Rough figures, taken from calculations and perturbed at random

cubic scandium oxide, N–H complex (N_O–H_i)
functional: approximate HSE06 hybrid DFT
remark: N_O–H_i(+5) may not be converged
transition level above valence band (+5/+3): 0.8 eV

cubic diamond (carbon), Sn–C complex (Sn_C–C_i)
functional: approximate HSE06 hybrid DFT
remark: Sn_C–C_i(-1) may not be converged; Sn_C–C_i(-2) may not be converged
transition level above valence band (-1/-2): 5.64 eV

β-gallium oxide, F–Hf complex (F_O–Hf_Ga)
functional: approximate HSE06 hybrid DFT
remark: F_O–Hf_Ga(0) has rearranged away from the named sites; at or just beyond a band edge in HSE06
transition level above valence band (+2/0): 3.99 eV

monoclinic zirconia in P2_1/c, No. 14, Ga–N complex (Ga_Zr–N_O)
functional: approximate HSE06 hybrid DFT
transition level above valence band (+4/+3): 0.82 eV

2H-aluminum nitride, B–Si complex (B_Al–Si_Al)
functional: approximate HSE06 hybrid DFT
transition level above valence band (+2/+1): -0.06 eV

beta-silicon nitride, Si–vacancy complex (Si_N–v_N)
functional: approximate HSE06 hybrid DFT
remark: Si_N–v_N(-4) may not be converged; at or just beyond a band edge in HSE06
transition level above valence band (-3/-4): 6.36 eV

h-boron nitride in P6_3/mmc, No. 194, Mg–Mg complex (Mg_B–Mg_B)
functional: approximate HSE06 hybrid DFT
remark: Mg_B–Mg_B(+2) can rearrange into a lower defect; the host may rearrange around Mg_B–Mg_B(+2); the host may rearrange around Mg_B–Mg_B(+1); Mg_B–Mg_B can rearrange into a lower defect
transition level above valence band (+2/+1): 0.43 eV

monoclinic HfO2 in P21/c, interstitial N next to interstitial N
functional: approximate HSE06 hybrid DFT
transition level above valence band (0/-1): 3.49 eV

sapphire (alumina), Ga–Ge complex (Ga_Al–Ge_Al)
functional: approximate HSE06 hybrid DFT
transition level above valence band (+1/-1): 5.1 eV

diamond cubic silicon, N–Sn complex (N_Si–Sn_Si)
functional: approximate HSE06 hybrid DFT
transition level above valence band (+1/0): 1.04 eV

4H-silicon carbide in P6_3mc, No. 186, Cl–Ga complex (Cl_C–Ga_Si)
functional: approximate HSE06 hybrid DFT
transition level above valence band (0/-1): 3.4 eV

c-indium oxide, N–Sn complex (N_O–Sn_In)
functional: approximate HSE06 hybrid DFT
transition level above valence band (+1/0): 1.75 eV